Estimates for ideal, clean interfaces

When Fm-3m ScSb(100) on R-3c CaCO3(10-14) is calculated with ML-estimated r²SCAN+rVV10 (remark: this method failed a lab check: work of separation), the ideal work of separation (W_sep) is 0.48 J m-2.
When P6/mmm AlB2(10-12) on F-43m CdSe(110) is calculated with ML-estimated r²SCAN+rVV10 (remark: this method failed a lab check: work of separation), the ideal work of separation (W_sep) is 1.09 J m-2.
We ran ML-estimated r²SCAN+rVV10 on P6/mmm NbAu2(10-10) on Fd-3m PrPt2(100) and found that its ideal work of separation (W_sep) is 3.98 J m-2.
We ran ML-estimated r²SCAN+rVV10 on cubic HfN(100) on a hexagonal Er(10-11) substrate and found that its ideal work of separation (W_sep) is 2.44 J m-2.
When cubic PbS(110) on a cubic InAs(100) substrate is calculated with ML-estimated r²SCAN+rVV10, the ideal work of separation (W_sep) is 0.75 J m-2.
We ran ML-estimated r²SCAN+rVV10 on the β-gallia-type Ga2O3(100)/Sr(001) interface (remark: this method failed a lab check: a work of adhesion's change between two substrates) and found that its separation work is 1.13 J m-2.
We ran ML-estimated r²SCAN+rVV10 on hexagonal Re(0001) on a tetragonal BiOCl(001) substrate (remark: this method failed a lab check: work of separation) and found that its ideal work of separation (W_sep) is 0.47 J m-2.
When trigonal Te(10-10) on a triclinic HfZrO4(110) [baddeleyite (110)] substrate is calculated with ML-estimated r²SCAN+rVV10, the ideal work of separation (W_sep) is 0.45 J m-2.